At the ML-HSE06 with spin–orbit coupling level, In0.9375Ga0.0625P/AlSb on AlP0.875Sb0.125(001) (remark: this method failed a lab check) shows an E$_{c}$(second layer) - E$_{c}$(first layer) of 0.00 eV.

At the ML-r2SCAN meta-GGA level, Cu$_{12}$SiAg$_{3}$Pt$_{2}$ in P4/mmm shows an E$_{form}$ of -0.05 eV/atom.

According to ML-r2SCAN meta-GGA, TaNbMo in I4mm has a bulk modulus K of 215 GPa.

According to ML-r2SCAN meta-GGA, amorphous 78.8Nb$_{2}$O$_{5}$·13.5Ga$_{2}$O$_{3}$·7.7TiO$_{2}$ (remark: a learned potential made the glass) has a static dielectric constant of 20.9.